Estimates for ideal, clean interfaces

Crystal  Theory  Remark  Work of separation per unit area [J/m²]
cubic MgAl2O4 (110)/rhombohedral Ba3V2O8 (01-12) junction  ML-predicted r²SCAN+rVV10  -  1.48
trigonal IrGe4 (0001)/cubic LaRh2 (111) junction  ML-predicted r²SCAN+rVV10  -  3.27
cubic ScS (100)/orthorhombic Na3AgO2 (001) junction  ML-predicted r²SCAN+rVV10  this method failed a lab check: work of separation  1.05
tetragonal TlInSe2 (110)/trigonal SrMg2Sb2 (0001) junction  ML-predicted r²SCAN+rVV10  -  0.68
cubic TbTe (100)/tetragonal YB4 (001) junction  ML-predicted r²SCAN+rVV10  -  1.88
P63/mmc Er(0001) on Im-3m Na(111)  ML-predicted r²SCAN+rVV10  -  1
I41/amd Sn(100) on Fm-3m RbH(110)  ML-predicted r²SCAN+rVV10  this method failed a lab check: work of separation  0.55
I4/mmm TiAl3(101) on P63mc PbI2(0001) [4H polytype]  ML-predicted r²SCAN+rVV10  this method failed a lab check: work of separation  0.88